Estimated by a model fitted to DFT

Within ML-r2SCAN+rVV10, the P4_2/mnm titanium dioxide (100)/P2_12_12_1 ZnO2H2(010) interface is found to have an ideal work of separation (W_sep) of 1.23 J m⁻².
Within ML-r2SCAN+rVV10, the P6_3/mmc Ti2GaC(0001)/P-43m Cu3VS4(110) interface (remark: this method failed a lab check: work of separation) is found to have an ideal work of separation (W_sep) of 2.84 J m⁻².
Within ML-r2SCAN+rVV10, the F-43m indium phosphide (100)/P4/nmm AgLaOS(001) interface is found to have an ideal work of separation (W_sep) of 1.87 J m⁻².
Within ML-r2SCAN+rVV10, the P4/nmm zirconium monosulfide (001)/Cmcm Nb2B3(010) interface is found to have an ideal work of separation (W_sep) of 2.32 J m⁻².
the P-31m strontium metaantimonate (10-12)/Cmc2_1 Bi2GeO5(100) interface was studied in ML-r2SCAN+rVV10, where its ideal work of separation (W_sep) equals 1.75 J m⁻².
Within ML-r2SCAN+rVV10, the ruthenium aluminide (110)/TiAl-terminated Ti3AlN(111) interface (remark: this method has passed no lab check, and failed one on pairs that react) is found to have a separation work of 4.85 J m⁻².
P6/mmm HfB2(10-11) on F-43m ScNiBi(110) was studied in ML-r2SCAN+rVV10 (remark: this method failed a lab check: work of separation), where its ideal work of separation (W_sep) equals 2.55 J m⁻².
Within ML-r2SCAN+rVV10, I-43d Y2C3(100) on Pm-3m TmTl(100) is found to have an ideal work of separation (W_sep) of 2.65 J m⁻².
Within ML-r2SCAN+rVV10, I-4 Zr3Te(100) on Pm-3m HfRu(100) is found to have an ideal work of separation (W_sep) of 4.37 J m⁻².
La(111) on Al-ended Ti2AlC(0001) (211 MAX structure) was studied in ML-r2SCAN+rVV10 (remark: this method has passed no lab check, and failed one on pairs that react), where its separation work equals 2.22 J m⁻².
Fm-3m TaN(100) on Pm-3m Ti3AlN(110) was studied in ML-r2SCAN+rVV10, where its ideal work of separation (W_sep) equals 3.82 J m⁻².
the cerium(001)/corundum-structured alumina(11−20) interface was studied in ML-r2SCAN+rVV10 (remark: this method failed a lab check: a work of adhesion's change between two substrates), where its separation work equals 1.84 J m⁻².
Within ML-r2SCAN+rVV10, the Pm-3m ThRh3(110)/P6_3/mcm Sc5Ge3(10-11) interface is found to have an ideal work of separation (W_sep) of 4.23 J m⁻².
Within ML-r2SCAN+rVV10, the Fm-3m lanthanum dihydride (110)/P6_3/mmc nickel antimonide (10-11) interface is found to have an ideal work of separation (W_sep) of 1.78 J m⁻².
the P3_112 V6C5(0001)/Fd-3m MgCu2(111) interface was studied in ML-r2SCAN+rVV10, where its ideal work of separation (W_sep) equals 4.08 J m⁻².
Within ML-r2SCAN+rVV10, the P6/mmm yttrium disilicide (11-20)/Pm-3m VIr3(110) interface is found to have an ideal work of separation (W_sep) of 4.03 J m⁻².
Within ML-r2SCAN+rVV10, Bi(0001) on KBr(110) (rock salt structure) (remark: this method failed a lab check: a work of adhesion's change between two substrates) is found to have a separation work of 0.25 J m⁻².
Within ML-r2SCAN+rVV10, the Pm-3m Ti3InN(100)/P3_121 tellurium(10-10) interface (remark: this method failed a lab check: work of separation) is found to have an ideal work of separation (W_sep) of 2.81 J m⁻².
the Fm-3m actinium(110)/Pnma thorium disulfide (011) interface was studied in ML-r2SCAN+rVV10 (remark: this method failed a lab check: work of separation), where its ideal work of separation (W_sep) equals 1.73 J m⁻².
Within ML-r2SCAN+rVV10, the Fd-3m LuIr2(110)/P-31m ditantalum nitride (10-10) interface is found to have an ideal work of separation (W_sep) of 4.4 J m⁻².
Within ML-r2SCAN+rVV10, the Pm-3m ThRh3(111)/Fm-3m silver(110) interface is found to have an ideal work of separation (W_sep) of 2.48 J m⁻².
Within ML-r2SCAN+rVV10, R-3m MoB2(10-14) on P-3m1 Ag2F(10-10) is found to have an ideal work of separation (W_sep) of 1.93 J m⁻².
Within ML-r2SCAN+rVV10, the R-3m GST124(0001)/I4_1/amd terbium arsenate (100) interface is found to have an ideal work of separation (W_sep) of 0.3 J m⁻².
Within ML-r2SCAN+rVV10, the Im-3m iron(110)/P6_3/mmc Al5C3N(0001) interface (remark: this method failed a lab check: work of separation) is found to have an ideal work of separation (W_sep) of 1.8 J m⁻².
Within ML-r2SCAN+rVV10, P63/mmc Nb4AlC3(0001) on Fm-3m TiC(100) is found to have an ideal work of separation (W_sep) of 3.88 J m⁻².
Within ML-r2SCAN+rVV10, the I4/mcm pentamolybdenum trisilicide (100)/Fm-3m tantalum carbide (100) interface is found to have an ideal work of separation (W_sep) of 3.18 J m⁻².
Within ML-r2SCAN+rVV10, Pnma IrGe(101) on I4/mcm W2B(101) is found to have an ideal work of separation (W_sep) of 4.3 J m⁻².
Within ML-r2SCAN+rVV10, the Al3Sc(111)/B-terminated niobium diboride (0001) interface (remark: this method has passed no lab check, and failed one on pairs that react) is found to have a separation work of 3.11 J m⁻².
Within ML-r2SCAN+rVV10, the Fm-3m yttrium monoselenide (100)/P6/mmm ThNi2(10-11) interface is found to have an ideal work of separation (W_sep) of 1.37 J m⁻².
Fm-3m Co2MnSi(110) on P4/mbm YB4(100) was studied in ML-r2SCAN+rVV10, where its ideal work of separation (W_sep) equals 2.53 J m⁻².
the P4_2/mnm dititanium nitride (210)/Pm-3m cesium auride (110) interface was studied in ML-r2SCAN+rVV10 (remark: this method failed a lab check: work of separation), where its ideal work of separation (W_sep) equals 1.43 J m⁻².
the osmium(0001)/lithium carbonate (001) interface was studied in ML-r2SCAN+rVV10 (remark: this method failed a lab check: a work of adhesion's change between two substrates), where its separation work equals 0.46 J m⁻².